Throughout this document, values are a machine-learned model's estimates of what the named functional would produce, not calculations or measurements. Some random noise has been added.

The ML-DFT (r2SCAN) value of the segregation energy per atom (most stable interface position minus a position inside the semiconductor) for the Zr interstitial at the interface of Si (110) with an overlayer of Ca (remark: an idealized interface) is -0.5 eV.
For the segregation energy (final minus initial energy as the dopant leaves the semiconductor interior for the best interface site) for the O_i defect located at the Si (111)/ZrIr3 boundary (remark: an idealized interface), the ML-DFT (r2SCAN) value is -0.37 eV.
Next is Br_Si–Nᵢ in elemental silicon (Si), where ML-hybrid DFT (HSE06) puts the binding energy for neutral defects (positive if bound) at 1.7 eV.
In this work, the minimum segregation energy (interface minus semiconductor interior, at the most favourable site) for substitutional Sb in the interfacial region of Zr2Si/Ge (111) (remark: an idealized interface) at the ML-DFT (r2SCAN) level is about -1.6 eV.
